ML estimates for possibly hypothetical materials (not simulated directly):

Calculations on Pm-3m RuAl(100) on Pm-3m KTaO3(110) with ML-r2SCAN+rVV10 with HSE06 band edges (remark: this method failed a lab check) yield an electron barrier of 0.05 eV.
With ML-r2SCAN+rVV10 with HSE06 band edges, we obtain for CuAlSe₂(101) [I4̄2d] covered by TiC(100) [Fm3̄m] (remark: this method failed a lab check) an electron barrier of 1.43 eV.
Calculations on CaZn₂P₂(101̄1) [P3̄m1] covered by Ta(110) [Im3̄m] with ML-r2SCAN+rVV10 with HSE06 band edges (remark: this method failed a lab check) yield an electron barrier of 0.46 eV.
With ML-r2SCAN+rVV10 with HSE06 band edges, we obtain for Im-3m Mo(110) on P4mm BaTiO3(100) (remark: this method failed a lab check) an electron barrier of 0.21 eV.
Calculations on Fm-3m LaMg3(100) on Pnma LaBO3(100) with ML-r2SCAN+rVV10 with HSE06 band edges (remark: this method failed a lab check) yield an electron barrier of 1.64 eV.
With ML-r2SCAN+rVV10 with HSE06 band edges, we obtain for Pm-3m LaMg(100) on Fm-3m NaF(100), fit 2 (remark: this method failed a lab check) an electron barrier of 1.36 eV.
With ML-r2SCAN+rVV10 with HSE06 band edges, we obtain for Pmmn Cu3Sn(001) on Pbca PdSe2(001) (remark: this method failed a lab check) an electron barrier of 0.31 eV.
With ML-r2SCAN+rVV10 with HSE06 band edges, we obtain for CuGaS₂(110) [I4̄2d] covered by PrCd(100) [Pm3̄m] (remark: this method failed a lab check; 4f levels left out) an electron barrier of 0.79 eV.
Calculations on MgWO₄(110) [P2/c] covered by NbP(001) [I4₁md] with ML-r2SCAN+rVV10 with HSE06 band edges (remark: this method failed a lab check) yield an electron barrier of 0.51 eV.
Calculations on NdN(100) [Fm3̄m] covered by Cr(100) [Im3̄m] with ML-r2SCAN+rVV10 with HSE06 band edges (remark: this method failed a lab check; 4f levels left out) yield an electron barrier of -0.42 eV.
With ML-r2SCAN+rVV10 with HSE06 band edges, we obtain for CaO(100) [Fm3̄m] covered by Hf₃Si₂(100) [P4/mbm] (remark: this method failed a lab check) an electron barrier of 1.11 eV.
With ML-r2SCAN+rVV10 with HSE06 band edges, we obtain for Ba₂ZrO₄(001) [I4/mmm] covered by NiSb₂(110) [Pnnm], fit 2 (remark: this method failed a lab check) an electron barrier of 1.89 eV.
Calculations on BiAlO₃(112̄0) [R3c] covered by Co₂FeAl(110) [Fm3̄m] with ML-r2SCAN+rVV10 with HSE06 band edges (remark: this method failed a lab check) yield an electron barrier of 1.05 eV.
With ML-r2SCAN+rVV10 with HSE06 band edges, we obtain for AlAs(111)A [F4̄3m] covered by AuSn₄(001) [Ccce] (remark: this method failed a lab check) an electron barrier of 1.03 eV.
Calculations on InGaAs₂(100) [P4̄m2] [zincblende (110)] covered by Cu(100) [Fm3̄m] with ML-r2SCAN+rVV10 with HSE06 band edges (remark: this method failed a lab check) yield an electron barrier of 0.02 eV.
With ML-r2SCAN+rVV10 with HSE06 band edges, we obtain for BeSe(110) [F4̄3m] covered by Nb₃Au(110) [Pm3̄n] (remark: this method failed a lab check) an electron barrier of 1.30 eV.
With ML-r2SCAN+rVV10 with HSE06 band edges, we obtain for ZrGeTe₄(010) [Cmc2₁] covered by PdCoO₂(0001) [R3̄m] (remark: this method failed a lab check) an electron barrier of 0.29 eV.
Calculations on C2/m TaSb2(001) on R-3c GaF3(10-14) with ML-r2SCAN+rVV10 with HSE06 band edges (remark: this method failed a lab check) yield an electron barrier of 1.46 eV.
With ML-r2SCAN+rVV10 with HSE06 band edges, we obtain for BaSnF₆(112̄0) [R3̄] covered by TmAu(110) [Pm3̄m], fit 3 (remark: this method failed a lab check; 4f levels left out) an electron barrier of 0.50 eV.
Calculations on Pmmn RuB2(001) on F-43m CuI(100) with ML-r2SCAN+rVV10 with HSE06 band edges (remark: this method failed a lab check) yield an electron barrier of 1.74 eV.
Calculations on Fd-3m SrPd2(111) on Cmcm La3TaO7(001) with ML-r2SCAN+rVV10 with HSE06 band edges (remark: this method failed a lab check) yield an electron barrier of 1.08 eV.
Calculations on LiAlSi(110) [F4̄3m] covered by Cr₃C₂(001) [Pnma] with ML-r2SCAN+rVV10 with HSE06 band edges (remark: this method failed a lab check) yield an electron barrier of 0.07 eV.
With ML-r2SCAN+rVV10 with HSE06 band edges, we obtain for CuAlO₂(011̄2) [R3̄m] covered by Sc₃InN(100) [Pm3̄m] (remark: this method failed a lab check) an electron barrier of 1.16 eV.
With ML-r2SCAN+rVV10 with HSE06 band edges, we obtain for SrMg₂Bi₂(101̄1) [P3̄m1] covered by YPt₃(100) [Pm3̄m] (remark: this method failed a lab check) an electron barrier of 0.63 eV.